# Estimates from a network trained on simulations for materials that may not exist (not first-principles results)

With ML-DFT (r2SCAN), we obtain for Ca3Se4Bi2 [C2/m, monoclinic] an Im ε_inter at ħω = 2 eV of 2.52.

Calculations on Pd6Ga2S9 [F222, orthorhombic] with ML-r²SCAN+rVV10 and r²SCAN yield a largest ω_LO among the polar modes of 402 cm⁻¹.

Calculations on SrMnTe2 [P4/nmm] with ML-DFT (r2SCAN) yield a saturation magnetisation μ_0M_s of 0.000 T.

Calculations on Ba(NH3)2(BH4)2 [Pnc2] with ML-r²SCAN+rVV10 and r²SCAN yield a ΣI_IR of 5283 km/mol.

Calculations on W2Zr3Ge [R-3m, rhombohedral] with ML-DFT (r2SCAN) yield a resistivity × MFP, worst axis of 18.8 ×10⁻¹⁶ Ω m².

Calculations on AgHSnF6 [C2/c, monoclinic] with ML-r²SCAN+U yield a width of the widest forbidden frequency range between phonon bands of 1196 cm⁻¹.

Calculations on Pt2NiAu [C2/m, monoclinic] with ML-DFT (r2SCAN) yield an Im ε_inter at ħω = 1 eV of 43.5.

Calculations on Mg5Sc13Al3In6 [I-42m, tetragonal] with ML-DFT (r2SCAN) yield a minimum principal-axis bare plasma energy ħω_p,min of 1.55 eV.